Estimates for ideal, clean interfaces

Fd-3m C(111) with an I41/amd WB(001) overlayer
functional: ML-predicted r²SCAN+rVV10
remark: this method failed a lab check: work of separation
work per unit area to separate the interface into two free surfaces: 5.3 J/m²

Fm-3m NdTe(100) on Pm-3m TiRe(100)
functional: ML-predicted r²SCAN+rVV10
work per unit area to separate the interface into two free surfaces: 2.8 J/m²

Ba(110) in contact with CaTiO3(100)
functional: ML-predicted r²SCAN+rVV10
remark: this method failed a lab check: a work of adhesion's change between two substrates
reversible work per unit area to separate the interface into two free surfaces: 1 J/m²

Fm-3m Pd(111) with a P63/mmc Zr(10-10) overlayer
functional: ML-predicted r²SCAN+rVV10
work per unit area to separate the interface into two free surfaces: 5 J/m²

P213 RhSi(110) on Fd-3m NdPt2(110)
functional: ML-predicted r²SCAN+rVV10
work per unit area to separate the interface into two free surfaces: 3.2 J/m²

P42/mnm Ti2N(110) on Fm-3m Ag(111)
functional: ML-predicted r²SCAN+rVV10
work per unit area to separate the interface into two free surfaces: 2.6 J/m²

R-3m BaGeF6(01-12) with a Pm-3n Mo3Ga(100) overlayer
functional: ML-predicted r²SCAN+rVV10
remark: this method failed a lab check: work of separation
work per unit area to separate the interface into two free surfaces: 1 J/m²

Pm-3m VIr3(100) with an I4/mcm Zr2Si(101) overlayer
functional: ML-predicted r²SCAN+rVV10
work per unit area to separate the interface into two free surfaces: 5 J/m²

Fm-3m Ag(111) on Pm-3n Nb3Pt(111)
functional: ML-predicted r²SCAN+rVV10
work per unit area to separate the interface into two free surfaces: 2.9 J/m²

P4/mmm FePt(001) on R-3m RbSmO2(10-11)
functional: ML-predicted r²SCAN+rVV10
remark: this method failed a lab check: work of separation
work per unit area to separate the interface into two free surfaces: 0.7 J/m²

I-42d AgAlTe2(101) with an I4/mmm Y2BiO2(103) overlayer
functional: ML-predicted r²SCAN+rVV10
remark: this method failed a lab check: work of separation
work per unit area to separate the interface into two free surfaces: 0.6 J/m²

Fm-3m Co2FeAl(111) with an Im-3m Na(111) overlayer
functional: ML-predicted r²SCAN+rVV10
work per unit area to separate the interface into two free surfaces: 1.6 J/m²

I-4 Zr3Te(100) with a Fm-3m Co2MnSi(110) overlayer
functional: ML-predicted r²SCAN+rVV10
work per unit area to separate the interface into two free surfaces: 3.1 J/m²

P63/mmc Ta2AlC(0001) with a R-3c Zr3O(0001) overlayer
functional: ML-predicted r²SCAN+rVV10
work per unit area to separate the interface into two free surfaces: 4.8 J/m²

NiAl(110) in contact with B-ended AlB2(0001)
functional: ML-predicted r²SCAN+rVV10
remark: this method has passed no lab check, and failed one on pairs that react
reversible work per unit area to separate the interface into two free surfaces: 3.2 J/m²

Fm-3m NbC(100) with a Pnma PdGe(111) overlayer
functional: ML-predicted r²SCAN+rVV10
work per unit area to separate the interface into two free surfaces: 1.7 J/m²